These calculated values have been blurred a little, so none is exact.

[approximate r2SCAN with HSE06 band edges] The hole barrier for NiSi on β-Ga2O3(010) (remark: this method failed its lab check) is about 4.04 eV.
With approximate r2SCAN with HSE06 band edges, the hole barrier for ZnO (0001) covered by SrSi (remark: this method failed its lab check) is 3.70 eV.
Using approximate r2SCAN+rVV10 with HSE06 band edges, we find that the hole barrier for the monoclinic NbSb2 (10-1)/orthorhombic Zr3N4 (100) contact (remark: this method failed a lab check: a barrier's change between two metals on one substrate) is about 1.69 eV.
For the ZrO2–crystalline HfTaN2 interface, interfacial oxygen 2 nm⁻² (remark: a learned potential made the glass; doubtful), approximate r2SCAN with HSE06 band edges gives the hole barrier as 4.35 eV.
Approximate r2SCAN with HSE06 band edges predicts the hole barrier for the ZrO2–Co3Al interface (remark: a learned potential made the glass; doubtful) to be about 3.71 eV.
System: CdTe (001) covered by NiSi (remark: this method failed a lab check: a barrier's change between two contacts on one III–V crystal; this method failed a lab check: a barrier's change between two nitrides or other such compounds on Si or Ge); functional: approximate r2SCAN with HSE06 band edges; hole barrier: 0.54 eV.
We consider the Ti0.7B0.3O1.59N0.18/GaN interface (remark: a learned potential made the glass), for which the approximate r2SCAN with hybrid band edges hole barrier is about 0.67 eV.
Here the hole barrier for the cubic TmTl (110)/cubic La2O3 (110) contact (remark: this method failed a lab check: a barrier's change between two metals on one substrate; 4f levels left out) is given by approximate r2SCAN+rVV10 with HSE06 band edges as about 4.88 eV.
Within the approximate r2SCAN with HSE06 band edges approximation, the hole barrier for Si (001) covered by PdCu (remark: this method failed its lab check) takes the value 0.62 eV.
This section concerns the ZrO2–largely disordered BaPt interface, interfacial oxygen 2 nm⁻² (remark: a learned potential made the glass; doubtful), whose hole barrier in approximate r2SCAN with HSE06 band edges is about 4.24 eV.
Note on ZrAg on diamond(110) (remark: this method failed its lab check): hole barrier with approximate r2SCAN with HSE06 band edges is about 1.28 eV.
Entry for CdSe (000-1) covered by Sb (remark: this method failed a lab check: a barrier's change between two contacts on one III–V crystal; this method failed a lab check: a barrier's change between two nitrides or other such compounds on Si or Ge): approximate r2SCAN with HSE06 band edges hole barrier = 0.82 eV.
Result for c-BN (110) covered by Nb3Pt (remark: this method failed its lab check), approximate r2SCAN with HSE06 band edges level, hole barrier: 3.62 eV.
Density functional theory with approximate r2SCAN+rVV10 with HSE06 band edges puts the hole barrier for a Td-MoTe2 contact to 1L GaTe (remark: this method failed a lab check: a barrier's change between two contacts, against spectra) at 0.7 eV.
If approximate r2SCAN with HSE06 band edges is used for diamond (001) covered by LaS (remark: this method failed its lab check), the resulting hole barrier is 1.1 eV.
